Machine-learning estimates.

When the (001) surface of LaPu2F11 (Ibam) is calculated with ML-r²SCAN+U, the specific surface energy is 0.39 J/m^2.

We ran ML-r2SCAN meta-GGA on Lu4Mn2Cr3GaN4 (P2/m) and found that its shear modulus G is 90 GPa.

We ran ML-r²SCAN with HSE06 band edges on the ZrH/Ge(100) interface (remark: this method failed a lab check) and found that its n-type Schottky barrier is 0.47 eV.

We ran ML-r²SCAN with hybrid band edges on amorphous Dy0.7Hf0.3O1.65 in contact with GaN (remark: a learned potential made the glass; this method failed a lab check; 4f levels left out) and found that its electron tunneling barrier is 1.53 eV.

We ran ML-HSE06 + spin-orbit coupling on the junction between In0.3125Ga0.6875N and AlN, pseudomorphic on ZnO(10−10) (remark: this method failed a lab check) and found that its valence band discontinuity ΔE_v (positive if higher in In0.3125Ga0.6875N) is 0.78 eV.

We ran ML-HSE06 + spin-orbit coupling on the junction between In0.3125Ga0.6875P0.125Sb0.875 and ZnSe0.0625Te0.9375, pseudomorphic on InP(001) (remark: this method failed a lab check) and found that its valence band discontinuity ΔE_v (positive if higher in In0.3125Ga0.6875P0.125Sb0.875) is 0.83 eV.

When amorphous Zn55Ga37Sb8 oxide is calculated with ML-r²SCAN+rVV10 (remark: a learned potential made the glass), the Young's modulus is 99 GPa.

We ran ML-r2SCAN meta-GGA on a neutral Ga vacancy defect (VGa) in Na4Pt6Ga7 (Im-3m) (Ga-rich) and found that its defect formation energy is 1.69 eV.